ML estimates (not simulated directly):

We ran ML-HSE06 + spin-orbit coupling on the GaSb$_{0.375}$As$_{0.625}$–Ga$_{0.625}$In$_{0.375}$As heterointerface, pseudomorphic on GaAs$_{0.375}$P$_{0.625}$(001) and found that its predicted second layer's gap is 0.85 eV.
We ran ML-HSE06 + spin-orbit coupling on the MgS–Zn$_{0.4375}$Mg$_{0.5625}$S$_{0.6875}$Te$_{0.3125}$ heterointerface, pseudomorphic on GaAs(001) and found that its predicted second layer's gap is 2.41 eV.
When the ZnTe$_{0.5625}$S$_{0.4375}$–Sn$_{0.125}$Ge$_{0.875}$ heterointerface, pseudomorphic on In$_{0.375}$Al$_{0.625}$As(001) is calculated with ML-HSE06 + spin-orbit coupling, the predicted second layer's gap is 0.229 eV.
We ran ML-HSE06 + spin-orbit coupling on the In$_{0.25}$Al$_{0.625}$Ga$_{0.125}$As$_{0.625}$P$_{0.375}$–AlP heterointerface, pseudomorphic on AlAs$_{0.25}$Sb$_{0.75}$(110) and found that its predicted second layer's gap is 0.95 eV.
When the Al$_{0.5625}$Ga$_{0.4375}$As$_{0.8125}$P$_{0.1875}$–GaAs$_{0.375}$P$_{0.25}$Sb$_{0.375}$ heterointerface, pseudomorphic on GaAs(110) is calculated with ML-HSE06 + spin-orbit coupling, the predicted second layer's gap is 1.06 eV.
We ran ML-HSE06 + spin-orbit coupling on AlSb/Al0.4375Ga0.5625Sb on InAs(001) and found that its predicted second layer's gap is 1.11 eV.
When Zn0.0625Mg0.9375S/GaSb on In0.375Al0.625As(001) is calculated with ML-HSE06 + spin-orbit coupling, the predicted second layer's gap is 0.70 eV.
We ran ML-HSE06 + spin-orbit coupling on the Ge$_{0.875}$Si$_{0.125}$–GaSb$_{0.6875}$As$_{0.3125}$ heterointerface, pseudomorphic on In$_{0.875}$Al$_{0.125}$As(001) and found that its predicted second layer's gap is 0.473 eV.
We ran ML-HSE06 + spin-orbit coupling on the In$_{0.625}$Al$_{0.25}$Ga$_{0.125}$As–In$_{0.125}$Al$_{0.6875}$Ga$_{0.1875}$Sb heterointerface, pseudomorphic on In$_{0.5}$Al$_{0.5}$As(001) and found that its predicted second layer's gap is 0.89 eV.
We ran ML-HSE06 + spin-orbit coupling on the Ga$_{0.1875}$Al$_{0.8125}$P–AlP heterointerface, pseudomorphic on GaAs$_{0.5}$P$_{0.5}$(110) and found that its predicted second layer's gap is 2.18 eV.
We ran ML-HSE06 + spin-orbit coupling on the Al$_{0.375}$Ga$_{0.625}$As$_{0.5}$Sb$_{0.5}$–AlSb$_{0.3125}$As$_{0.6875}$ heterointerface, pseudomorphic on InAs$_{0.9375}$Sb$_{0.0625}$(001) and found that its predicted second layer's gap is 1.13 eV.
When In0.9375Ga0.0625As0.9375Sb0.0625/In0.875Al0.125As0.5625P0.4375 on InP(001) is calculated with ML-HSE06 + spin-orbit coupling, the predicted second layer's gap is 1.04 eV.
We ran ML-HSE06 + spin-orbit coupling on the ZnO–Ga$_{0.1875}$Al$_{0.8125}$N heterointerface, pseudomorphic on ZnO(0001) and found that its predicted second layer's gap is 4.10 eV.
We ran ML-HSE06 + spin-orbit coupling on the InP$_{0.3125}$As$_{0.6875}$–Cd$_{0.3125}$Mg$_{0.6875}$Se$_{0.875}$Te$_{0.125}$ heterointerface, pseudomorphic on GaSb(001) and found that its predicted second layer's gap is 2.35 eV.
When GaAs0.8125P0.1875/Al0.875Ga0.125As on GaAs(001) is calculated with ML-HSE06 + spin-orbit coupling, the predicted second layer's gap is 1.97 eV.
We ran ML-HSE06 + spin-orbit coupling on the Ge$_{0.71875}$Si$_{0.28125}$–CdS heterointerface, pseudomorphic on GaP$_{0.75}$Sb$_{0.25}$(001) and found that its predicted second layer's gap is 1.97 eV.